Machine-learning estimates, not calculations

When Pt diffusing interstitially in tetragonal zirconia [P4$_{2}$/nmc] (net charge 0) is calculated with surrogate r2SCAN meta-GGA, the migration barrier is 1.77 eV.